Estimates for ideal, clean interfaces

formula & theory & remark & work of separation [J m-2] \\
\hline
SrUO$_4$(01$\bar{1}$2)/CaI$_2$(0001) stack & ML-predicted r2SCAN+rVV10 & - & 0.2 \\
La$_{10}$Si$_8$O$_3$(10$\bar{1}$0)/Ta$_2$O$_5$(100) stack & ML-predicted r2SCAN+rVV10 & this method failed a lab check: work of separation & 1.6 \\